LaCa3As3 (R-3, #148) (at 300 kelvin) was studied in ML-r2SCAN+rVV10, where its k_L (no isotope scattering) equals 2.71 W/m-K.
Within ML-r2SCAN+rVV10, MgAl2As2Te (Cmc2_1, #36) (at 300 kelvin) is found to have a k_L (no isotope scattering) of 16.7 W/m-K.
Cs6Na6Ga4Cu2B6O23 (P4bm, #100) (at 300 kelvin) was studied in ML-r2SCAN, where its k_L (no isotope scattering) equals 0.82 W/m-K.
Within ML-r2SCAN, CsNaAgF4 (P2_1/c, #14) (at 300 kelvin) is found to have a k_L (no isotope scattering) of 0.93 W/m-K.
Cd2Ca6Ga2AsP9 (C2) was studied in ML-r2SCAN+rVV10, where its direction-averaged phonon thermal conductivity of the isotopically pure crystal at 300 K from the Boltzmann transport equation with r2SCAN equals 2.35 W/m-K.
Within ML-r2SCAN, KBaYS3 (C2/m) (temperature: 300) is found to have a direction-averaged phonon thermal conductivity of the isotopically pure crystal at 300 K from the Boltzmann transport equation with r2SCAN of 2.98 W/m-K.
Within ML-r2SCAN, NiSc2GeO6 (R3) (at 300 K) is found to have a k_L (no isotope scattering) of 11.1 W/m-K.
Within ML-r2SCAN, LiTlMoO4 (Cm) (temperature: 300) is found to have a direction-averaged phonon thermal conductivity of the isotopically pure crystal at 300 K from the Boltzmann transport equation with r2SCAN of 0.74 W/m-K.